Estimates, from a fitted model

Columns: ML-estimated thermal conductivity κ [W/(m K)]; ML-estimated θ_D [kelvin]
Ca2.958Mn0.003Fe0.099Al1.89Ga0.05Si3O12, 6.9 817
cobalt lead selenide (Co2PbSe2) (I4/mmm), 4.6 194
chromium arsenide (CrAs2), 6.4 431
zinc beryllium selenide (Zn0.99Be0.01Se), 11 277
BrH4KO2, 1.3 243
Zn0.64Be0.36Se, 5.8 313
LiErSeO, 3.2 303
Ge7In, 17 295
InAg3P2, 2.3 207
barium rubidium fluoride (BaRbF3), 1.9 245
Lu0.99Y0.01F3, 3.4 351
YbCd2Se2, 1.8 196
LaZn0.5Cu0.5SeO, 2.5 302
KErS2O8, 2.3 349
iron gadolinium sulfide (FeGd2S4) (I-43d), 1.4 290
Ba-Ni-Bi compound BaNiBi, 6.1 162